Task: estimate the ML-r2SCAN meta-GGA result for RuPt8 (I4/mmm).
Answer: estimated band gap 0.00 eV

Task: estimate the ML-r2SCAN+U result for Rb2UPuO6 (Fm-3m) (remark: without LO-TO splitting).
Answer: highest phonon wavenumber at q = 0 (without LO–TO splitting) 705 cm-1

Q: What does ML-r2SCAN+rVV10 give for trigonal BiPtNi (P3̄m1)?
A: The ωp is 4.73 eV.

Task: estimate the ML-r2SCAN meta-GGA result for Nb₀.₅₄La₀.₃₅Al₀.₁₁O₂.₀₄ glass (remark: a learned potential made the glass).
Answer: DC dielectric constant 21.3